Values estimated by a neural network for possibly hypothetical materials (not simulated directly)

ML-r²SCAN run on tetragonal Hf2FeAg(101) (space group P4/mmm) finished: E_ads(H) from r2SCAN = -0.98 eV
ML-RPBE run on trigonal Hf2Ga2Si2Ni5Pd4(10-13) (space group P-3m1) finished: DFT-RPBE adsorption energy E_ads of N = -0.75 eV